Estimated by a model fitted to DFT

ML-estimated r2SCAN+rVV10 predicts that the YZn(100) (Pm-3m)/Mo<sub>2</sub>N(001) (I4<sub>1</sub>/amd) interface has a work of separation W<sub>sep</sub> of 2.92 J m⁻².

ML-estimated r2SCAN+rVV10 predicts that I4/mcm Mo5Si3(110) on P-4m2 AlInP2(100) [zincblende (110)] (remark: this method failed a lab check: work of separation) has a work of separation W<sub>sep</sub> of 2.61 J m⁻².

ML-estimated r2SCAN+rVV10 gives the Ti<sub>5</sub>Se<sub>4</sub>(110) (I4/m)/Er(10-10) (P6<sub>3</sub>/mmc) interface a work of separation W<sub>sep</sub> of 1.86 J m⁻².

ML-estimated r2SCAN+rVV10 predicts that Fd-3m YRh2(110) on Fm-3m MnS(100) (remark: this method failed a lab check: work of separation) has a work of separation W<sub>sep</sub> of 2.03 J m⁻².